Calculated results with some random noise added

compound	case	functional	(0/-) charge transition level above the VBM [eV]
monoclinic HfO₂	Sr–vacancy complex (SrHf–VO)	approximate hybrid DFT (HSE06)	3.85